Learned estimates of DFT results for materials that may not exist (not calculations)

ML-r²SCAN+rVV10 predicts that triclinic Zn4Ag8Sn3PbS16 (space group No. 2) has a G of 14.7 GPa. ML-r2SCAN gives rhombohedral CoPtV4 (space group No. 166) a G of 99 GPa. ML-r2SCAN gives orthorhombic MoAlB4 (space group No. 72) a G of 173 GPa. ML-r2SCAN gives hexagonal Nb2AuC (space group No. 194) a G of 77 GPa. ML-r2SCAN gives TiNb2N3 (space group P63/mmc) a G of 192 GPa. ML-r²SCAN+U predicts that La16YFe7Mo8O48 (space group Pmm2) has a G of 67 GPa. ML-r²SCAN+rVV10 predicts that Al3AsS3 (space group R3m) has a G of 35.6 GPa. ML-r2SCAN gives monoclinic AcLaO3 (space group No. 12) a G of 38.5 GPa.